Estimated by a model fitted to DFT

Si (silicon), carbon diffusing interstitially, q = -2
functional: ML-predicted DFT-HSE06
migration barrier: 0.74 eV

3C-silicon carbide in F-43m, indium on the silicon site next to phosphorus on the carbon site
functional: ML-predicted DFT-HSE06
binding energy (positive if they attract) (In_Si(0) + P_C(+1) → In_Si–P_C(+1)): 0.14 eV